Machine-learning estimates, not calculations

Compound & Space group & System & Theory & Result \\
\hline
Si (elemental silicon) & - & complex formed by Cu in an interstitial position and C in an interstitial position (Cu_{i}–C_{i}) & estimated HSE06 hybrid DFT & binding energy of the complex for neutral pair from neutral constituents (positive means attraction) 1.4 eV \\
monoclinic hafnium(IV) oxide & P21/c & complex formed by N in an interstitial position and Ca replacing Hf (N_{i}–Ca_{Hf}) & ML-predicted HSE06 hybrid DFT & binding energy of the complex for Ca_{Hf}^2- + N_{i}^3- -> (Ca_{Hf}-N_{i})^5- (positive means attraction) -0.92 eV \\
wurtzite GaN & P63mc & C on N's site next to Cu on Ga's site & surrogate HSE06 hybrid DFT & binding energy of the complex for neutral pair from neutral constituents (positive means attraction) 1.07 eV \\
alpha-quartz SiO2 & P3221 & Ge on Si's site next to interstitial Li & surrogate HSE06 hybrid DFT & binding energy of the complex for Ge_{Si}^0 + Li_{i}^- -> (Ge_{Si}-Li_{i})^- (positive means attraction) 2.65 eV \\
α-aluminum(III) oxide & R-3c & complex formed by Mg replacing Al and In replacing Al (Mg_{Al}–In_{Al}) & ML-estimated HSE06 hybrid DFT & binding energy of the complex for In_{Al}^2- + Mg_{Al}^- -> (In_{Al}-Mg_{Al})^3- (positive means attraction) -0.68 eV \\
cubic calcium difluoride & - & complex formed by a native Ca interstitial and Ti replacing Ca (Ca_{i}–Ti_{Ca}) & surrogate HSE06 hybrid DFT & binding energy of the complex for Ti_{Ca}^2+ + Ca_{i}^2+ -> (Ti_{Ca}-Ca_{i})^4+ (positive means attraction) -1.01 eV \\
4H-carborundum & P63mc & complex formed by a native C interstitial and Ge replacing C (C_{i}–Ge_{C}) & ML-predicted HSE06 hybrid DFT & binding energy of the complex for Ge_{C}^+ + C_{i}^2+ + h⁺ -> (Ge_{C}-C_{i})^4+ (positive means attraction) 1.01 eV \\
GaAs (gallium monoarsenide) & - & complex formed by O replacing As and Al replacing Ga (O_{As}–Al_{Ga}) & ML-predicted HSE06 hybrid DFT & binding energy of the complex for Al_{Ga}^0 + O_{As}^+ -> (Al_{Ga}-O_{As})^+ (positive means attraction) 0.4 eV \\
HfZrO4 (hafnium zirconate) & Pc & complex formed by a Zr vacancy defect and Sb replacing Hf (Vac_{Zr}–Sb_{Hf}), alloy in an ordered configuration & ML-estimated HSE06 hybrid DFT & binding energy of the complex for Sb_{Hf}^+ + Vac_{Zr}^- -> (Sb_{Hf}-Vac_{Zr})^0 (positive means attraction) 0.48 eV \\
h-BN & P63/mmc & Cl on N's site next to interstitial H & estimated HSE06 hybrid DFT & binding energy of the complex for Cl_{N}^2+ + H_{i}^+ -> (Cl_{N}-H_{i})^3+ (positive means attraction) -1.49 eV \\
β-trisilicon tetranitride & - & complex formed by Y replacing Si and In replacing Si (Y_{Si}–In_{Si}) & ML-predicted HSE06 hybrid DFT & binding energy of the complex for neutral pair from neutral constituents (positive means attraction) 0.42 eV \\
cubic diamond (carbon) & - & complex formed by Li in an interstitial position and a substitutional Si dopant (Li_{i}–Si_{C}) & ML-predicted HSE06 hybrid DFT & binding energy of the complex for Si_{C}^0 + Li_{i}^+ -> (Si_{C}-Li_{i})^+ (positive means attraction) 0.22 eV \\